Machine-learning estimates for possibly hypothetical materials (not simulated directly)

ML-r²SCAN+rVV10 run on amorphous Al75Si25 oxynitride with 18% N (remark: a learned potential made the glass) finished: tensile modulus = 156 GPa
ML-r²SCAN+rVV10 run on amorphous 69.5B2O3–30.5SiO2 (mol%) (remark: a learned potential made the glass) finished: tensile modulus = 31.6 GPa
ML-r²SCAN+rVV10 run on amorphous Ge15Sb3S70Te12 (remark: a learned potential made the glass) finished: tensile modulus = 13.6 GPa
ML-r²SCAN+rVV10 run on amorphous 60B2O3–20.8TiO2–19.2ZrO2 (mol%) (remark: a learned potential made the glass) finished: tensile modulus = 50.2 GPa
ML-r²SCAN+rVV10 run on a-Sb8Se89Te3 (remark: a learned potential made the glass) finished: tensile modulus = 13.0 GPa
ML-r²SCAN+rVV10 run on a-Ge40Si7Se37Lu16 (remark: a learned potential made the glass) finished: tensile modulus = 47.6 GPa
ML-r²SCAN+rVV10 run on a-O53Si17N13H17 (2.920 g/cm3) (remark: a learned potential made the glass) finished: tensile modulus = 194 GPa
ML-r²SCAN run on a-Si74Ni26 (remark: a learned potential made the glass; the modulus is about 15% above a fully relaxed glass's) finished: tensile modulus = 111 GPa
ML-r²SCAN+rVV10 run on amorphous 75SiO2–18ZnO–7SrO (mol%) (remark: a learned potential made the glass) finished: tensile modulus = 62 GPa
ML-r²SCAN+rVV10 run on a-P0.59W0.29Zr0.07B0.05O1.124N0.957 (remark: a learned potential made the glass) finished: tensile modulus = 105 GPa
ML-r²SCAN run on Ni89Co3Hf8 amorphous alloy (remark: a learned potential made the glass; the modulus is about 15% above a fully relaxed glass's) finished: tensile modulus = 131 GPa
ML-r²SCAN+rVV10 run on amorphous Sr45Hf36La19 oxide (remark: a learned potential made the glass) finished: tensile modulus = 78 GPa
ML-r²SCAN+rVV10 run on a-Sn27Si9Ge8Te56 (remark: a learned potential made the glass) finished: tensile modulus = 22.8 GPa
ML-r²SCAN+rVV10 run on a-P26Se74 (remark: a learned potential made the glass) finished: tensile modulus = 13.8 GPa
ML-r²SCAN+rVV10 run on amorphous Ti70Sr30 oxide (remark: a learned potential made the glass) finished: tensile modulus = 90 GPa
ML-r²SCAN+rVV10 run on amorphous Si90Al10 oxynitride with 94% N (remark: a learned potential made the glass) finished: tensile modulus = 251 GPa
ML-r²SCAN+rVV10 run on amorphous Te64Zr36 oxynitride with 27% N (remark: a learned potential made the glass) finished: tensile modulus = 69 GPa
ML-r²SCAN+rVV10 run on amorphous As33Se51Al16 (remark: a learned potential made the glass) finished: tensile modulus = 22.1 GPa
ML-r²SCAN+rVV10 run on a-N16H45Ta11Si28 (2.708 g/cm3) (remark: a learned potential made the glass) finished: tensile modulus = 180 GPa
ML-r²SCAN+rVV10 run on amorphous Hf45Al36Si19 oxide (remark: a learned potential made the glass) finished: tensile modulus = 132 GPa
ML-r²SCAN+rVV10 run on amorphous Si82Zr18 oxynitride with 55% N (remark: a learned potential made the glass) finished: tensile modulus = 158 GPa
ML-r²SCAN+rVV10 run on amorphous Si76Mg14B10 oxynitride with 17% N (remark: a learned potential made the glass) finished: tensile modulus = 88 GPa
ML-r²SCAN+rVV10 run on a-C33Si28H39 (2.434 g/cm3) (remark: a learned potential made the glass) finished: tensile modulus = 192 GPa
ML-r²SCAN+rVV10 run on amorphous Zr–Ca–O–N (30.2 at.% Zr, 11.7 at.% Ca, 30.2 at.% O and 27.9 at.% N) (remark: a learned potential made the glass) finished: tensile modulus = 120 GPa
ML-r²SCAN+rVV10 run on amorphous 80Ta2O5–10.5Lu2O3–9.5TiO2 (mol%) (remark: a learned potential made the glass) finished: tensile modulus = 93 GPa
ML-r²SCAN+rVV10 run on amorphous Si73Ti15Ca12 oxide (remark: a learned potential made the glass) finished: tensile modulus = 65 GPa
ML-r²SCAN run on Ca62Ti28B5W5 amorphous alloy (remark: a learned potential made the glass; the modulus is about 15% above a fully relaxed glass's) finished: tensile modulus = 23.4 GPa
ML-r²SCAN+rVV10 run on a-In20Ti15S43Te22 (remark: a learned potential made the glass) finished: tensile modulus = 35.9 GPa
ML-r²SCAN+rVV10 run on amorphous 42WO3–29SnO2–29MgO (mol%) (remark: a learned potential made the glass) finished: tensile modulus = 73 GPa
ML-r²SCAN+rVV10 run on a-Ge45Se35Te20 (remark: a learned potential made the glass) finished: tensile modulus = 26.0 GPa
ML-r²SCAN+rVV10 run on a-Ge8Se74Te18 (remark: a learned potential made the glass) finished: tensile modulus = 13.9 GPa
ML-r²SCAN+rVV10 run on amorphous 73.1HfO2–14.3B2O3–12.6ZrO2 (mol%) (remark: a learned potential made the glass) finished: tensile modulus = 130 GPa